Crystal	Functional	Remark	ΔE$_f$ [eV per atom]
amorphous Te74Ti19Hf7 oxide	ML-r²SCAN+rVV10	a learned potential made the glass	-1.67